Estimated by a model fitted to DFT

ML-HSE06 gives Nb_Zr + V_Zr complex in the -3 charge state in ZrO2 (tetragonal) an activation energy for migration of 3.42 eV.
ML-HSE06 gives the F_i defect and a vacant Si site on neighbouring sites in zinc-blende SiC a binding energy evaluated at the valence band's top of 3.14 eV.
estimated HSE06 predicts that the N_O-Na_Hf pair in baddeleyite-type HfO2 has a binding energy for E_F pinned at the host's own trapped hole's level of 2.19 eV.
ML-HSE06 gives I_O with a neighbouring V_O with charge +3 in θ-Al2O3 a migration barrier of 2.71 eV.
ML-estimated HSE06 gives the nearest-neighbour pair of substitutional Mn on the Ga site and the S-on-O substitution in β-Ga2O3 a binding energy of the neutral pair of 0.14 eV.
surrogate HSE06 predicts that the Na-on-Zr substitution immediately neighbouring the Cu-on-Hf substitution in Hf0.5Zr0.5O2 in hafnia's polar orthorhombic form, with Hf and Zr in alternate (001) planes has a fixed-charge binding energy (q = -5) of -0.4 eV.
ML-predicted HSE06 gives a nearest-neighbor pair of an extra, interstitial Fe atom and a Cr_i interstitial in C [Fd-3m] a binding energy (positive if they attract) (Cr_i(+1) + Fe_i(+1) → Cr_i–Fe_i(+2)) of 0.58 eV.
ML-HSE06 gives Mg substituting for Ga with Re occupying one Ga site as its nearest neighbour in hexagonal GaN (remark: shallow levels aren't counted) a +2/+1 charge-state transition energy above the VBM of 1.1 eV.
ML-HSE06 gives the Al_Si-Be_i pair in silicon a binding energy (positive if they attract) (Al_Si(-1) + Be_i(0) → Al_Si–Be_i(-1)) of 0.19 eV.
ML-estimated HSE06 gives an extra Cu atom between lattice sites and As substituting for Si on neighbouring sites in α-quartz SiO2 an energy lowering upon pairing, As_Si(0) + Cu_i(+1) → As_Si–Cu_i(+1) of 0.97 eV.
surrogate DFT-HSE06 gives Sc replacing Si next to a vanadium interstitial in β-N₄Si₃ (remark: shallow levels aren't counted) a (+/2+) charge transition level above the VBM of 0.07 eV.